Output of a DFT surrogate for materials that may not exist (not simulated directly):

ordered Sn$_{0.75}$Ge$_{0.25}$Se (Pm, #6), Br-for-Se substitution, in the growth that favours it most | ML-r²SCAN+rVV10 with HSE06 band edges (remark: further charges may be stable) | defect formation energy E^f for a mid-gap Fermi level 0.60 eV
LuBiAsCl3 (P-3), interstitial Te | an ML model of the study of a defect (r²SCAN+rVV10, against HSE06's band edges) (remark: further charges may be stable) | E$_{form}$ (mid-gap Fermi level, growth conditions favoring the defect) 1.70 eV
SnAl$_2$O$_4$ (Ama2, #40), interstitial P | an ML model of the study of a defect (r²SCAN, against HSE06's band edges) (remark: further charges may be stable) | E$_{form}$ (mid-gap Fermi level, growth conditions favoring the defect) 5.15 eV
SnMg$_2$GeP$_4$ (I$\bar{4}$, #82), Al-for-Mg substitution, in the growth that favours it most | ML-r²SCAN with HSE06 band edges (remark: further charges may be stable) | defect formation energy E^f for a mid-gap Fermi level 0.32 eV
GaZn$_2$CuTe$_4$ (I$\bar{4}$2m, #121), Y-for-Zn substitution | an ML model of the study of a defect (r²SCAN, against HSE06's band edges) (remark: further charges may be stable) | E$_{form}$ (mid-gap Fermi level, growth conditions favoring the defect) 1.89 eV
Ag$_6$SiO$_8$S (I4$_1$/amd, #141), In-for-Si substitution | an ML model of the study of a defect (r²SCAN, against HSE06's band edges) (remark: further charges may be stable) | E$_{form}$ (mid-gap Fermi level, growth conditions favoring the defect) 2.40 eV
Mg$_2$SiS$_4$ (Pnma, #62), S self-interstitial, in the growth that favours it most | ML-r²SCAN with HSE06 band edges (remark: further charges may be stable) | defect formation energy E^f for a mid-gap Fermi level 1.59 eV
Ga$_3$LaSrO$_7$ (Cmm2, #35), interstitial Na, in the growth that favours it most | ML-r²SCAN with HSE06 band edges (remark: further charges may be stable) | defect formation energy E^f for a mid-gap Fermi level -0.26 eV
PtPbBr$_6$ (C2/c, #15), K-for-Pb substitution | an ML model of the study of a defect (r²SCAN+rVV10, against HSE06's band edges, with one trapped carrier's self-interaction removed) (remark: further charges may be stable) | E$_{form}$ (mid-gap Fermi level, growth conditions favoring the defect) 0.72 eV
RbSb$_2$ (C2/m, #12), interstitial Ag, in the growth that favours it most | ML-r²SCAN+rVV10 with HSE06 band edges (remark: further charges may be stable) | defect formation energy E^f for a mid-gap Fermi level 1.02 eV
Cd$_2$MgSe$_2$S (Cmc2$_1$, #36), Sb-for-Se substitution | an ML model of the study of a defect (r²SCAN+rVV10, against HSE06's band edges) (remark: further charges may be stable) | E$_{form}$ (mid-gap Fermi level, growth conditions favoring the defect) 1.49 eV
Al$_2$Cu$_2$Te$_3$S (C2, #5), Si-for-Al substitution, in the growth that favours it most | ML-r²SCAN+rVV10 with HSE06 band edges (remark: further charges may be stable) | defect formation energy E^f for a mid-gap Fermi level 1.25 eV
PbLi$_8$O$_6$ (R$\bar{3}$, #148), Cr-for-Li substitution, in the growth that favours it most | ML-r²SCAN with HSE06 band edges (remark: further charges may be stable) | defect formation energy E^f for a mid-gap Fermi level 3.22 eV
MgSiO$_3$ (P2$_1$/c, #14), interstitial Te | an ML model of the study of a defect (r²SCAN, against HSE06's band edges) (remark: further charges may be stable) | E$_{form}$ (mid-gap Fermi level, growth conditions favoring the defect) 6.39 eV
Al$_2$InSb$_3$ (Cc, #9), vacancy on the Sb sublattice, in the growth that favours it most | ML-r²SCAN+rVV10 with HSE06 band edges (remark: further charges may be stable) | defect formation energy E^f for a mid-gap Fermi level 2.29 eV
CoGeTe (Pbca), Ga on Te's site, in the growth that favours it most | ML-r²SCAN with HSE06 band edges (remark: further charges may be stable) | defect formation energy E^f for a mid-gap Fermi level 0.96 eV
SrTeO$_3$ (P2$_1$/m, #11), Na-for-Sr substitution, in the growth that favours it most | ML-r²SCAN with HSE06 band edges (remark: further charges may be stable) | defect formation energy E^f for a mid-gap Fermi level 0.49 eV
β-TiBa$_2$O$_4$, Cr-for-Ti substitution, in the growth that favours it most | ML-r²SCAN with HSE06 band edges (remark: further charges may be stable) | defect formation energy E^f for a mid-gap Fermi level -0.34 eV
barium nickelate (P6_3/mmc), P_{O}, in the growth that favours it most | ML-r²SCAN with HSE06 band edges (remark: further charges may be stable) | defect formation energy E^f for a mid-gap Fermi level 6.45 eV
Ca2Cd2As2Te (R-3m), interstitial H | an ML model of the study of a defect (r²SCAN, against HSE06's band edges) (remark: further charges may be stable) | E$_{form}$ (mid-gap Fermi level, growth conditions favoring the defect) 1.74 eV
Ga$_3$LaCaS$_7$ (P2$_1$, #4), F-for-S substitution, in the growth that favours it most | ML-r²SCAN with HSE06 band edges (remark: further charges may be stable) | defect formation energy E^f for a mid-gap Fermi level 0.93 eV
AgBiSe2 (I-42d), Se vacancy, in the growth that favours it most | ML-r²SCAN+rVV10 with HSE06 band edges (remark: further charges may be stable) | defect formation energy E^f for a mid-gap Fermi level 1.33 eV
RhAsS$_3$ (Pnma, #62), vacancy on the Rh sublattice, in the growth that favours it most | ML-r²SCAN+rVV10 with HSE06 band edges (remark: further charges may be stable) | defect formation energy E^f for a mid-gap Fermi level 1.55 eV
C$_{13}$H$_{28}$N$_2$O$_{13}$ (P1, #1), Ba-for-C substitution, in the growth that favours it most | ML-r²SCAN with HSE06 band edges (remark: further charges may be stable) | defect formation energy E^f for a mid-gap Fermi level 4.16 eV